Throughout this document, values are a machine-learned model's estimates of what the named functional would produce, not calculations or measurements. Some random noise has been added.

For a system consisting of α-cristobalite-type SiO2(111) covered first with 1.1e15 atoms/cm² of Cr and then with Ag(111) (remark: this method failed a lab check: a work of adhesion's change between two substrates), the estimated r2SCAN+rVV10 work of adhesion (energy per area to part the interface into relaxed surfaces, leaving the impurity where the energy is lower) is 1.5 J/m².
Q: What is the estimated r2SCAN+rVV10 work of separation after relaxation for V(110) on fluorite-type PbF2(111) with N at 10.0 atoms per nm² trapped beneath the film (remark: this method failed a lab check: a work of adhesion's change between two substrates)? A: 0.4 J/m2.
For an interface holding Cr at a dose of 6.9e14 cm^-2 between Cu(111) and baddeleyite-type HfO2(-111) (remark: not checked against measurements), the estimated r2SCAN relaxed work of separation (impurity left on the energetically preferred surface) is about 1.3 J/m².
At the estimated r2SCAN level, the relaxed film-substrate work of separation for a layer of Pt(111) on a substrate of SrMoO4(001) (scheelite structure) with F at a coverage of 0.69 ML sandwiched between them (remark: not checked against measurements) is 0.6 J/m².
For the TiN(001)-on-N-ended ε-Fe2N-type Ta2N(-12-11) interface carrying C at a coverage of 0.33 ML (remark: not checked against measurements), the relaxed interfacial work of separation expected from estimated r2SCAN is 1.1 J/m².
The value we adopt for the estimated r2SCAN work of separation of Au(001) deposited over O at a dose of 4.7e14 cm^-2 on CuAl2-type Ni2B(112) (remark: not checked against measurements) is about 0.8 J/m².
This section concerns a film of AgMg(110) on orthorhombic perovskite-type LaScO3(100) with Cl at 3.3 atoms per nm² at the interface (remark: this method failed a lab check: a work of adhesion's change between two substrates), whose relaxed adhesion energy (work per area to split the interface, minimized over which surface keeps the impurity) in estimated r2SCAN+rVV10 is about 1.0 J/m2.
Turning to the RuAl(110)/Y-ended YB2(11-21) (aluminium diboride structure) boundary decorated with H impurities at 9.1e14 cm⁻² (remark: not checked against measurements), the estimated r2SCAN relaxed work of separation amounts to 1.8 J/m².
In this work, the relaxed work of adhesion for Rh(001) on PdCoO2(01-12) (delafossite structure) with 4.6 atoms/nm² of N where the two meet (remark: this method has passed no lab check, and failed one on pairs that react) at the estimated r2SCAN+rVV10 level is about 1.98 J/m².
If estimated r2SCAN is used for the interface between Au(111) and zinc blende-type SiC(110) containing a sheet density of 2.1e14 Si atoms per cm² (remark: not checked against measurements), the resulting relaxed work of separation (impurity left on the energetically preferred surface) is about 1.8 J/m².
The relaxed separation work (lower of the values for leaving the impurity on the film or on the substrate) that estimated r2SCAN assigns to In(101) on Ta-ended Ta2N(0001) (ε-Fe2N structure) with 2.5 atoms of O per square nanometre where the two meet (remark: not checked against measurements) is 1.9 J/m².
Estimated r2SCAN predicts the impurity-modified work of separation for In(101) deposited over 9.3 Zr atoms per square nanometre on sinoite-type Si2N2O(010) (remark: not checked against measurements) to be 2.33 J/m2.
Going by estimated r2SCAN+rVV10, the separation energy per unit area (after relaxation, impurity kept on the side that minimizes the energy) for a layer of Be(0001) on a substrate of B-ended aluminium diboride-type TaB2(0001) with O at a dose of 1.0e15 cm^-2 sandwiched between them (remark: this method has passed no lab check, and failed one on pairs that react) should be about 1.9 J/m2.
The relaxed work of separation (impurity left on the energetically preferred surface) obtained with estimated r2SCAN+rVV10 for Ir(001) on pseudobrookite-type Ta3N5(011) with O at 1/2 monolayer coverage between them (remark: this method failed its lab check) is 1.7 J/m2.
Next is the Ni(111)/rock salt-type VN(110) stack with N at 8.4 atoms per nm² between the layers (remark: not checked against measurements), where estimated r2SCAN puts the work of adhesion (energy per area to part the interface into relaxed surfaces, leaving the impurity where the energy is lower) at 2.2 J/m2.
As for the Ta(110)-on-BeO(11-20) (wurtzite structure) interface carrying an amount of P equivalent to 2/3 ML (remark: not checked against measurements), the relaxed work of separation with estimated r2SCAN comes out at about 0.03 J/m2.
For reference, the estimated r2SCAN+rVV10 film-substrate work of separation (including relaxation, with the impurity remaining on the surface where it is more stable) for the Pt(001)/HfSiO4(100) (zircon structure) interface with C at 0.73 monolayer coverage (remark: this method failed a lab check: a work of adhesion's change between two substrates) is 1.04 J/m².
What does estimated r2SCAN give for the work of separation (relaxed separated slabs minus the joined interface, per unit area, with the impurity on its preferred side) of the RuAl(110)/ReB2(11-20) (rhenium diboride structure) interface with B at a dose of 4.0e14 cm^-2 (remark: not checked against measurements)? about 4.6 J/m².
